# Values estimated by a neural network for possibly hypothetical materials (not calculations)

SrPt₂Al₃ in C2/m, (010)-oriented surface by an ML model of the study of adsorption in HSE06+D4 (starting from r2SCAN+rVV10's structures) -> energy of adsorption of CO from the D4-corrected HSE06 hybrid functional -1.39 eV
ScGaS₃ in Pnma by ML-r²SCAN -> static dielectric constant 10.3
ML ZrNCl/ZrTe₂ interface by ML-r2SCAN+rVV10 -> unrelaxed interfacial cleavage energy 0.21 J m-2
melt-quenched amorphous zirconium gallium tellurium oxide (Ga/(Zr+Ga+Te) = 0.16, Te/(Zr+Ga+Te) = 0.12) by ML-r2SCAN+rVV10 (remark: a learned potential made the glass) -> mass density ρ_m 5.43 g/cm3
Ba₃Dy₂Li₂O₅Te₂ in Cmc2₁ by ML-r2SCAN+rVV10 -> heat of formation -2.83 eV/atom
ScH2 on c-BN(110) by ML-r2SCAN with HSE06 band edges (remark: this method failed a lab check) -> Schottky barrier to the conduction band 2.98 eV
Mo₉Si in Pmmn, (001)-oriented surface by ML-r²SCAN -> E_surf 2.52 J m-2
Sr4Al2AgPd in Pmm2 by ML-r²SCAN -> shear elastic modulus 13.6 GPa
amorphous Si80Y12Hf8 oxide by ML-r²SCAN (remark: a learned potential made the glass) -> static dielectric constant 5.74
C8H7KO2S in P-1 by ML-r²SCAN -> heat of formation -0.32 eV/atom
ScCuBi₂ in P4/nmm by ML-r²SCAN -> shear elastic modulus 20.9 GPa
Mg3Ge(PO4)4 in Pm by ML-HSE06 -> ε_inf 2.58